ML-r²SCAN predicts that CuAlGeSe₄ in I4̄, No. 82 has an energy separation between the two highest valence bands of 0.000 eV.

ML-r²SCAN gives TbNi9In2 in P4/mbm an optical dielectric constant (real part, 633 nm) of -10.7.